At the ML-r2SCAN+rVV10 level, the Pd3BiSn2Ti2Zr(10-11) surface in P-6c2 shows a γ_surf of 1.45 J/m^2.